# A fitted model's guesses for possibly hypothetical materials

Er2Pd2Pb(100) surface (P4/mbm, no. 127) / ML-r²SCAN / work function: 3.76 eV
PdPt2Bi2(0001) surface (R-3m, no. 166) / ML-r2SCAN+rVV10 / work function: 4.16 eV
FeP (P2_13, no. 198), neutral Fe vacancy (V(Fe)), Fe-rich conditions / ML-r²SCAN / formation energy: 1.53 eV
amorphous Au13S45Te27Ge15 / ML-r2SCAN+rVV10 (remark: a learned potential made the glass) / Young's modulus: 22.2 GPa